rhombohedral LiSrLaSeO₆ [R3, no. 146]
functional: ML-DFT-HSE06
predicted lowest direct bandgap: 4.66 eV